Estimates, from a fitted model

# ML-estimated C_11 [GPa]; ML-estimated heat of formation [eV/atom]; ML-estimated thermal conductivity [W/(m K)]; ML-estimated Vickers hardness [GPa]; ML-estimated Young modulus [GPa]
HoSi0.5Ni2Pt2C0.5 | 269 -0.71 11 6.0 189
RbRu2Br7 | 23.9 -0.77 0.72 1.15 17.8
Fe3Ba5F19 | 76 -3.50 2.1 2.38 61
Pd0.16Ag0.84 | 156 -0.05 310 1.69 106
O0.8Mn0.316Ni6.004W0.88 | 310 -0.27 15 5.0 251
RbNdBr4 | 31.6 -2.18 0.60 0.494 19.3
O9P2PtY2 | 185 -2.90 3.6 7.8 126
Y2Ge3N4O3 | 254 -1.64 8 11.5 179
NbCu | 217 0.01 42 3.64 157
Zn0.666Mn0.074Fe0.18Cd0.08Al2O4 [Fd-3m, No. 227] | 288 -3.01 6.9 13.4 258
Y4.89Rh5.11 | 156 -0.79 90 2.66 98
GaSbS4 | 38.5 -0.47 2.1 1.95 32.8
Sr2H3Br | 80 -1.11 2.6 2.48 61
ScRu2Al2 [I4/mmm, No. 139] | 237 -0.68 31 5.7 189
CaLaAlSiS6 | 91 -1.73 1.1 4.11 71
C0.95Cu0.05 | 384 0.19 79 31.4 238
ZrFeSn | 196 -0.46 5.5 6.7 165
GaAs0.96Bi0.04 | 109 -0.39 16 6.4 107
Sc3Cr5SiSnB3 | 267 -0.50 6.0 10.7 225
Fe1.091Al1.908O3.8Ge0.2 | 267 -2.77 5.6 11.8 223
YbTe3 | 87 -0.92 14 1.34 54
Nb0.27Mo0.73 | 409 -0.10 120 3.82 282
Ni0.2Pt0.8 | 333 -0.03 57 1.53 221
HoVW2Se8 | 124 -0.81 1.6 2.90 70